Predictions of a model fitted to DFT:

crystal; symmetry; theory; root-mean-square Fermi velocity [×10⁵ m/s]
CaPd3Mg2; P-42_1c, No. 114; ML-r²SCAN; 7.45